triclinic C<sub>18</sub>H<sub>15</sub>As<sub>5</sub>O [P-1] | ML-r2SCAN+rVV10 | m<sub>e</sub>*: 3.8 m0
C<sub>0.49</sub>H<sub>0.44</sub>Y<sub>0.07</sub> glass (2.459 g/cc) | ML-r2SCAN+rVV10 (remark: a learned potential made the glass) | E: 278 GPa